Machine-learning estimates, not calculations

Calculations on Im-3m V(100) on Pnma CoB(001) with ML-estimated r2SCAN+rVV10 yield a work of separation of 5.4 J/m².
Calculations on Fm-3m PbS(111) on P-3m1 CaMg2As2(0001) with ML-estimated r2SCAN+rVV10 yield a work of separation of 0.9 J/m².
Calculations on orthorhombic CoGe2 (110) deposited on cubic ZnSe (110) with ML-estimated r2SCAN+rVV10 (remark: this method failed a lab check: work of separation) yield a work of separation of 0.9 J/m².
With ML-estimated r2SCAN+rVV10, we obtain for orthorhombic Fe3Al2Si4 (021) deposited on tetragonal ZnF2 (110) (remark: this method failed a lab check: work of separation) a work of separation of 1.2 J/m².
Calculations on cubic VTc (111) deposited on hexagonal Y5Si3 (0001) with ML-estimated r2SCAN+rVV10 yield a work of separation of 3.7 J/m².
Calculations on cubic CuAu3 (100) deposited on rhombohedral NaInSe2 (10-14) with ML-estimated r2SCAN+rVV10 (remark: this method failed a lab check: work of separation) yield a work of separation of 1.1 J/m².
With ML-estimated r2SCAN+rVV10, we obtain for orthorhombic V3B4 (001) deposited on cubic PtAs2 (100) (remark: this method failed a lab check: work of separation) a work of separation of 3.3 J/m².
With ML-estimated r2SCAN+rVV10, we obtain for rhombohedral PtCoO2 (0001) deposited on cubic ZnS (110) (remark: this method failed a lab check: work of separation) a work of separation of 2.6 J/m².
Calculations on CuPd (110)/HfC (110) (rock salt type) with ML-estimated r2SCAN+rVV10 (remark: this method has passed no lab check, and failed one on pairs that react) yield a work of separation of 4.2 J/m².
Calculations on Fm-3m Co2MnSi(110) on Fm-3m NaI(110) with ML-estimated r2SCAN+rVV10 (remark: this method failed a lab check: work of separation) yield a work of separation of 0.6 J/m².
Calculations on Ti (0001)/N-ended TaN (11−21) (ε-TaN structure) with ML-estimated r2SCAN+rVV10 (remark: this method has passed no lab check, and failed one on pairs that react) yield a work of separation of 5 J/m².
With ML-estimated r2SCAN+rVV10, we obtain for cubic NdMg2 (111) deposited on orthorhombic YGe3 (001) a work of separation of 2.2 J/m².
With ML-estimated r2SCAN+rVV10, we obtain for Pm-3m TiRu(110) on I-42d ZnSnSb2(110) (remark: this method failed a lab check: work of separation) a work of separation of 2.5 J/m².
With ML-estimated r2SCAN+rVV10, we obtain for trigonal SiO2 (10-10) deposited on tetragonal SeO2 (100) a work of separation of 1.8 J/m².
With ML-estimated r2SCAN+rVV10, we obtain for orthorhombic ZrSi2 (021) deposited on orthorhombic SiS2 (110) (remark: this method failed a lab check: work of separation) a work of separation of 0.3 J/m².
Calculations on I4/mcm Ni2B(101) on Pm-3n W(100) with ML-estimated r2SCAN+rVV10 yield a work of separation of 5.4 J/m².
With ML-estimated r2SCAN+rVV10, we obtain for orthorhombic InGaN2 (100) [wurtzite (11-20)] deposited on rhombohedral CaSnO3 (01-12) a work of separation of 2.5 J/m².
With ML-estimated r2SCAN+rVV10, we obtain for tetragonal Nb5Si3 (110) deposited on cubic HfO2 (110) (remark: this method failed a lab check: work of separation) a work of separation of 2.1 J/m².
With ML-estimated r2SCAN+rVV10, we obtain for hexagonal Ru (10-11) deposited on cubic Mo3Si (110) a work of separation of 5.4 J/m².
With ML-estimated r2SCAN+rVV10, we obtain for cubic K (110) deposited on W (110) (Im-3m) a work of separation of 1.2 J/m².
With ML-estimated r2SCAN+rVV10, we obtain for hexagonal Co (0001) deposited on tetragonal Co2B (101) a work of separation of 4.1 J/m².
Calculations on orthorhombic CaZrO3 (100) deposited on orthorhombic SrSnO3 (001) with ML-estimated r2SCAN+rVV10 yield a work of separation of 3.1 J/m².
With ML-estimated r2SCAN+rVV10, we obtain for Fm-3m Co2FeAl(111) on Cmcm Ta3N5(001) (remark: this method failed a lab check: work of separation) a work of separation of 2.8 J/m².
Calculations on tetragonal WB (001) deposited on tetragonal SnO2 (100) with ML-estimated r2SCAN+rVV10 (remark: this method failed a lab check: work of separation) yield a work of separation of 2.1 J/m².